Surrogate-model predictions

monoclinic HfO2, As on O's site next to W on Hf's site / ML-predicted HSE06 / association energy for As_O(-1) + W_Hf(+1) → As_O–W_Hf(0): 1.21 eV